Estimated by a model fitted to DFT

| compound | space group | case | theory | remark | result |
|---|---|---|---|---|---|
| alpha-quartz GeO2 | - | Ni–P defect pair (NiGe–PGe) | ML-DFT-HSE06 | shallow levels aren't counted | transition level ε(1+/0) measured from the VBM 1.92 eV |
| zinc-blende GaP | - | C–Be defect pair (C_Ga–Be_i) | ML-predicted DFT-HSE06 | shallow levels aren't counted | transition level ε(1+/0) measured from the VBM 1.61 eV |
| monoclinic HfO2 | P21/c | Ba on Hf's site next to interstitial O | ML-estimated DFT-HSE06 | shallow levels aren't counted | transition level ε(2−/4−) measured from the VBM 2.95 eV |
| MgO | Fm-3m | S on O's site next to a vacancy of Mg | estimated DFT-HSE06 | shallow levels aren't counted | transition level ε(4+/2+) measured from the VBM 0.61 eV |
| wurtzite GaN | P63mc | S on N's site next to W on Ga's site | surrogate DFT-HSE06 | - | binding energy (E_F at the CBM, energy cost of separating the pair) 0.49 eV |
| Al2O3 | C2/m | As migration by the vacancy mechanism, θ-phase, on Al's site, paired with a vacancy of Al, charge -1 | estimated DFT-r2SCAN | - | migration barrier 3.29 eV |
| zinc-blende CdTe | F-43m, No. 216 | V_Te-mediated C_Te diffusion, q = +2 | ML-estimated DFT-r2SCAN | - | migration barrier 1.44 eV |
| monoclinic Ga2O3 | - | Ge–Nb defect pair (GeGa–NbGa) | ML-predicted DFT-HSE06 | - | binding energy (E_F at midgap, energy cost of separating the pair) -0.61 eV |
| diamond-cubic Ge | Fd-3m, No. 227 | V_Ge-mediated Sn_Ge diffusion, q = 0 | estimated DFT-r2SCAN | - | migration barrier 1.09 eV |
| w-AlN | - | As–Be defect pair (AsN–BeAl) | ML-DFT-HSE06 | - | binding energy ((As_N–Be_Al)^0 formed from As_N^1+ + Be_Al^1-, energy cost of separating the pair) 1.66 eV |
| monoclinic O2Zr | - | B–Sr defect pair (BZr–SrZr) | surrogate DFT-HSE06 | shallow levels aren't counted | transition level ε(0/1−) measured from the VBM 0.92 eV |
| rhombohedral AlLaO3 | R-3c, No. 167 | Li–vacancy defect pair (LiLa–VLa) | surrogate DFT-HSE06 | - | binding energy ((Li_La–V_La)^2- formed from Li_La^1- + V_La^1-, energy cost of separating the pair) 1.1 eV |
| Si | Fd-3m | Br migration by the interstitial mechanism, diamond-cubic, charge -1 | estimated DFT-HSE06 | - | migration barrier 1.14 eV |
| HfZrO4 | Pc | B on Zr's site next to Li on Zr's site, an ordered alloy | ML-estimated DFT-HSE06 | - | binding energy ((B_Zr–Li_Zr)^0 formed from B_Zr^0 + Li_Zr^0, energy cost of separating the pair) 1.47 eV |
| 3C-CSi | F-43m, No. 216 | C–Cl defect pair (CSi–ClC) | ML-DFT-HSE06 | - | binding energy ((C_Si–Cl_C)^3+ formed from C_Si^0 + Cl_C^3+, energy cost of separating the pair) 1.36 eV |
| beta-N4Si3 | - | Be–Hf defect pair (BeSi–HfSi) | ML-predicted DFT-HSE06 | - | binding energy (neutral pair from neutral constituents, energy cost of separating the pair) 0.71 eV |